| Formula | Space group | System | Theory | Surface energy [J/m2] |
|---|---|---|---|---|
| Mn3Pd5 | Cmmm | (001) surface | ML-r2SCAN | 1.75 |
| orthorhombic C2 Ga1 Zr4(0 1 0) surface | Cmcm, orthorhombic | - | ML-r2SCAN | 2.13 |